| Compound | Space group | Theory | Abbe coefficient |
|---|---|---|---|
| F3H4MgN | Pnma | ML-r2SCAN+rVV10 shifted to the HSE06 gap | 115 |
| strontium indate | P4_122 | ML-r2SCAN shifted to the HSE06 gap | 22.0 |
| wurtzite-derived Mg2N3P | - | ML-r2SCAN shifted to the HSE06 gap | 43.4 |
| CoC4H2O4·3H2O | P-1 | ML-r2SCAN+rVV10 shifted to the HSE06 gap | 25.7 |
| Al3Si2GeTe9 | P4 | ML-r2SCAN shifted to the HSE06 gap | 6.4 |
| AlBiS8V2 | P-3m1 | ML-r2SCAN shifted to the HSE06 gap | 5.76 |
| KAgThS3 | Cmcm | ML-r2SCAN+rVV10 shifted to the HSE06 gap | 13.6 |
| CaCuF6Mg | P-31c | ML-r2SCAN shifted to the HSE06 gap | 97 |
| Ra3FeNb2O9 | P-3m1 | ML-r2SCAN+U shifted to the HSE06 gap | 17.5 |
| H16N12O2 | P2_1/c | ML-r2SCAN+rVV10 shifted to the HSE06 gap | 51.1 |
| Cu3F7Na | C2/c | ML-r2SCAN shifted to the HSE06 gap | 38.6 |
| GdI4Na | C2/c | ML-r2SCAN+rVV10 shifted to the HSE06 gap | 19.0 |
| C2CsFeO6 | C2/m | ML-r2SCAN+U shifted to the HSE06 gap | 17.6 |
| Fe4O12PtV2Zn | Cm | ML-r2SCAN+U shifted to the HSE06 gap | 7.4 |
| C23H24S2CoN5O2P | P1 | ML-r2SCAN+rVV10 shifted to the HSE06 gap | 25.9 |
| BiLi2SbTe4 | P2/m | ML-r2SCAN+rVV10 shifted to the HSE06 gap | 4.57 |
| Bi3O7RbS | Pbca | ML-r2SCAN shifted to the HSE06 gap | 21.5 |
| LaN4SrTc | P2_1/m | ML-r2SCAN shifted to the HSE06 gap | 10.5 |
| F2Ge4Se7 | C2 | ML-r2SCAN+rVV10 shifted to the HSE06 gap | 9.7 |
| AgMnNi2O11Sc2 | Pc | ML-r2SCAN shifted to the HSE06 gap | 6.24 |
| BaBrCl2Cs2I | I4mm | ML-r2SCAN+rVV10 shifted to the HSE06 gap | 33.5 |
| Gd2SCl2F2 | R-3m | ML-r2SCAN+rVV10 shifted to the HSE06 gap | 32.3 |
| F3MnO4STl2 | C2 | ML-r2SCAN+U shifted to the HSE06 gap | 18.0 |
| Ag2CuF16Ni3Sc2 | Cmmm | ML-r2SCAN+U shifted to the HSE06 gap | 43.1 |
| CdCl6InNa | P312 | ML-r2SCAN+rVV10 shifted to the HSE06 gap | 37.4 |
| sulfur trioxide | P-42_1m | ML-r2SCAN shifted to the HSE06 gap | 74 |
| ClIn2O12ThV3 | C2/m | ML-r2SCAN shifted to the HSE06 gap | 24.7 |
| AuF6Sb | Ia-3 | ML-r2SCAN shifted to the HSE06 gap | 17.0 |
| Cl6IrRbSr | P-31c | ML-r2SCAN shifted to the HSE06 gap | 33.4 |
| Cs5F6In | C2/m | ML-r2SCAN+rVV10 shifted to the HSE06 gap | 33.6 |
| NiO8Sr3Ti2 | P-3m1 | ML-r2SCAN shifted to the HSE06 gap | 38.2 |
| calcium sulfite | P2_1/c | ML-r2SCAN shifted to the HSE06 gap | 52.4 |